All results below come from a machine-learned surrogate that estimates what the named method would give; none is a calculation or measurement. Some random noise has been added.

The short answer is that the surrogate HSE06 incremental interstitial binding energy for the Ti_i defect held at a complex of one vacancy and four B on adjoining lattice sites in germanium (remark: all defects neutral) is about 4.0 eV.
Using surrogate HSE06, we find that the sequential binding energy (energy with which the preformed neutral cluster holds one further neutral interstitial) for the defect in Si made by adding one Zn atom in an interstitial position to the vacancy-centred Te2V cluster is 3.48 eV.
Using surrogate HSE06, we find that the binding energy (neutral pair relative to its separate neutral parts, positive if bound) for S substituting for Si next to the Na interstitial in Si (Fd-3m) is about 0.9 eV.
Density functional theory with surrogate HSE06 puts the binding energy (drop in energy from two distant neutral defects to one neutral pair) for the nearest-neighbour configuration of Cu occupying one Ge site and B at a site normally held by Si in SiGe, ordered as zinc blende (the real alloy is random) at 0.24 eV.
